# Machine-learning estimates for materials that may not exist

With ML-DFT-r2SCAN, we obtain for Ba5Au4Ge (space group P4/mmm) a Drude plasma energy ħΩ_p of 3.7 eV.
Calculations on Li3Ba2TaN4 (space group C2/c) with ML-DFT-r2SCAN yield a hole eff. mass of 2.9 mₑ.
Calculations on Li2ZrTa6N9 (space group R-3m) with ML-DFT-PBEsol yield an intrinsic resistivity at 300 K of 66 micro-ohm cm.
With ML-r2SCAN+rVV10, we obtain for ZnGaAlSiN4 (space group P2_1) a hole eff. mass of 1.5 mₑ.